{"compound": "Y3Ni2Rh7", "space_group": "R-3m", "method": "ML-r²SCAN", "plasma energy [eV]": 3.35}
{"compound": "Ti2VGaC", "space_group": "No. 160", "method": "ML-r²SCAN", "plasma energy [eV]": 2.01}
{"compound": "ordered LaPt2Sn1.5Ge0.5", "space_group": "No. 115", "method": "ML-r²SCAN", "plasma energy [eV]": 4.40}
{"compound": "La5CuPb3", "space_group": "No. 193", "method": "ML-r²SCAN", "plasma energy [eV]": 1.77}
{"compound": "Eu8Ta2Ga2N5", "space_group": "C2/m", "method": "ML-r²SCAN+rVV10", "plasma energy [eV]": 1.25}
{"compound": "InGePd6Pt3Rh3Se14", "space_group": "No. 38", "method": "ML-r²SCAN", "plasma energy [eV]": 1.15}
{"compound": "Sc5TiIr6", "space_group": "No. 84", "method": "ML-r²SCAN", "plasma energy [eV]": 4.37}
{"compound": "YbPd2", "space_group": "No. 227", "method": "ML-r²SCAN", "plasma energy [eV]": 3.06}
{"compound": "TiCr4Al", "space_group": "No. 65", "method": "ML-r²SCAN", "plasma energy [eV]": 2.02}
{"compound": "Y2Au3Al", "space_group": "No. 69", "method": "ML-r²SCAN", "plasma energy [eV]": 4.51}
{"compound": "ScIr3B2", "space_group": "No. 191", "method": "ML-r²SCAN", "plasma energy [eV]": 4.46}
{"compound": "LaHf32Mg3C16", "space_group": "No. 12", "method": "ML-r²SCAN", "intraband plasma energy at the r2SCAN level [eV]": 1.98}